Learned estimates of DFT results (not simulated directly):

ML-r2SCAN run on Mo2C/H-terminated diamond(111) interface finished: specific interface energy γ_i = 1.94 J/m^2
ML-r2SCAN+rVV10 with HSE06 band edges run on Pnma Bi2S3(100) on Pm-3m SrTiO3(110) finished: band offset VBM(Bi2S3) − VBM(SrTiO3) = 0.99 eV
ML-HSE06 run on Ir2 S1 Sb2 Te1 in P21 finished: estimated electronic band gap = 1.56 eV
ML-r2SCAN+rVV10 run on Al1 Mg1 Sc1 Se5 Zn1(001) slab in P21/m finished: ionisation energy = 6.08 eV
ML-r2SCAN run on intermetallic La2RhSc3Al4 in P-4m2 finished: K_0 = 69 GPa
ML-r2SCAN run on Cu3Al on amorphous ZrO2 (remark: a learned potential made the glass; this method failed a lab check) finished: effective workfunction Φ_eff = 3.96 eV
ML-r2SCAN run on CaAu8 in I4/mmm, Au and Ca on each other's sites, charge: 0 finished: antisite pair formation energy (nearby sites) = 0.79 eV
an ML model of a dielectric-dependent hybrid + SOC run on BaxPb1−xSnO3 (x = 0.5)/BaxSr1−xHfO3 (x = 0.5) heterojunction, pseudomorphic on LaInO3(001) (remark: this method failed a lab check) finished: band offset VBM(Ba0.5Pb0.5SnO3) − VBM(Ba0.5Sr0.5HfO3) = 0.37 eV
ML-r2SCAN+rVV10 with HSE06 band edges run on CdZnSe2 in Pnma, Zn vacancy (remark: further charges may be stable) finished: transition level ε(0/-) measured from the VBM = 0.57 eV
ML-r2SCAN run on Ca2 O6 Rh1 Sb1 in P21/c finished: ion-clamped dielectric constant (r²SCAN) = 5.82
ML-HSE06 run on Al0.09As0.23Se0.37S0.31 glass (remark: a learned potential made the glass) finished: estimated electronic gap not counting tail states = 2.26 eV
ML-r2SCAN+rVV10 run on thallium rhodium sulfide TlRh3S5 in C2/m finished: electron band mass = 1.22 m_e
ML-r2SCAN run on intermetallic La2AlAg in P4/nbm finished: modulus of rigidity (G) = 20.7 GPa
ML-r2SCAN run on C6 Ge3 Mn12 Si1 Ti2 in P4/nbm finished: estimated electronic band gap = 0.00 eV
ML-HSE06 run on Ge0.29Si0.07As0.08Te0.48Se0.08 glass (remark: a learned potential made the glass) finished: estimated electronic gap not counting tail states = 1.41 eV
ML-r2SCAN run on Cs12NbS4Br7 in Cmmm finished: estimated electronic band gap = 0.86 eV
ML-r2SCAN+rVV10 run on Pt(111)/SrMoO4(001) interface (remark: this method failed a lab check) finished: work of separation W_sep = 0.71 J/m^2
ML-r2SCAN+rVV10 run on Sb0.33Te0.51Se0.16 glass (remark: a learned potential made the glass) finished: mass density = 5.73 g/cm3
ML-r2SCAN run on FrSr2Nb3O10 in P31c finished: electron band mass = 0.67 m_e
ML-r2SCAN+U+rVV10 and HSE06 run on Br4 K2 Np1 O2 in C2/m finished: static dielectric constant κ = 6.15
ML-r2SCAN+rVV10 run on bilayer AgInP2Se6 (remark: this method failed a lab check) finished: ideal work of separation = 0.266 J/m^2
ML-r2SCAN with HSE06 band edges run on Cd1 Cu2 S2 Se2 Sn1 in Fmm2, F replacing Se, in the growth limit that most favours this defect (remark: further charges may be stable) finished: midgap formation energy = 1.03 eV
ML-r2SCAN+rVV10 run on R-3 CaPtF6(10-11) on P21 HfZrO4(001) [ferroelectric hafnia (100)] (remark: this method failed a lab check) finished: work of separation W_sep = 1.02 J/m^2
ML-r2SCAN with hybrid band edges run on interface between amorphous Ga0.7Si0.3O1.2N0.3 and 4H-SiC (remark: a learned potential made the glass; this method failed a lab check) finished: conduction band offset (Ga0.7Si0.3O1.2N0.3 relative to 4H-SiC) = -0.26 eV
ML-r2SCAN run on B1 Hf2 In3 O10 in Cmcm finished: electron band mass = 0.39 m_e
ML-r2SCAN run on ZnGaInAs2S in Pmn21, (010) surface finished: ionisation energy = 5.09 eV
ML-r2SCAN run on gallium niobate in C2/m finished: mean linear CTE at 300 K = 3.9 ppm/°C
ML-r2SCANh run on AgNb(PO4)2 in C2/m (remark: without LO-TO splitting) finished: top zone-centre optical mode = 1279 cm^-1
ML-r2SCAN run on amorphous Al89As11 oxide (remark: a learned potential made the glass) finished: ε_s = 8.8
ML-r2SCAN run on Au2SiS3 in P-1, at 300 K finished: lattice contribution to thermal conductivity in the isotopically pure limit = 2.02 W m⁻¹ K⁻¹
ML-r2SCAN run on Zn2MoO5 in C2/c, (101) surface finished: ionisation energy = 7.04 eV
ML-HSE06 run on lithium vanadium selenide Li3VSe4 in Pmn21 finished: estimated electronic band gap = 2.16 eV